* amorphous In<sub>20.9</sub>Zn<sub>16.4</sub>W<sub>3.7</sub>O<sub>58.9</sub>: ML-r²SCAN+rVV10 (remark: a learned potential made the glass) Young's modulus (Y) 97 GPa